## triclinic FeH12N4OsP4 (space group P-1, no. 2)
ML-DFT (r2SCAN) results
effective mass of a hole (m*_h): 11.9 m_e

## monoclinic Ba2K2O3 (space group C2/m, no. 12), (20-1) surface plane
ML-DFT (r2SCAN) results
surface energy σ: 0.25 J/m2

## K2Ca2ReTcW2O16 (space group P63mc)
ML-r2SCANh results
estimated bandgap energy: 3.75 eV

## orthorhombic BaS4Y2 (space group Pnma, no. 62), substitutional zirconium on the yttrium site (Zr_Y)
ML-r2SCAN with HSE06 band edges results
remark: further charges may be stable
ε(0/+1) − E_v: 2.32 eV